We used a machine-learned model to estimate what the named method would give for every value below; these are not calculations or measurements. Some random noise has been added.

Within the ML-r2SCAN+rVV10 approximation, the impurity-modified work of separation for Ir(111) deposited over Mn at 10.5 atoms per nm² on Al-ended 312 MAX-type Ti3AlC2(0001) (remark: this method has passed no lab check, and failed one on pairs that react) takes the value about 4.3 J/m2.
For the separation energy per unit area (after relaxation, impurity kept on the side that minimizes the energy) for Rh(111)/KBr(001) (rock salt structure) with Mn at a coverage of 0.32 ML between film and substrate (remark: not checked against measurements), the ML-r2SCAN value is 0.96 J/m2.
Turning to Al3Sc(111) on C49-type TiSi2(001) with 8.4e14 B atoms per square centimetre between them (remark: not checked against measurements), the ML-r2SCAN relaxed separation work (lower of the values for leaving the impurity on the film or on the substrate) amounts to 2.36 J/m².
According to ML-r2SCAN, the relaxed work of separation (cost per unit area of detaching the film, with the impurity on the more favourable face) for Sn(100)/V-ended 211 MAX-type V2AlC(0001) with Zr at a dose of 7.8e14 cm^-2 between film and substrate (remark: not checked against measurements) equals about 2.7 J/m².
The film-substrate work of separation (including relaxation, with the impurity remaining on the surface where it is more stable) for the Zn(0001)/rhombohedral trifluoride-type AlF3(01-12) junction incorporating F at a coverage of 1/3 ML (remark: not checked against measurements), according to ML-r2SCAN, is 0.9 J/m².
The entry for CuPd(110) deposited over 0.71 ML of S on YVO4(100) (zircon structure) (remark: this method failed a lab check: a work of adhesion's change between two substrates) records the ML-r2SCAN+rVV10 relaxed work of separation as 0.5 J/m².
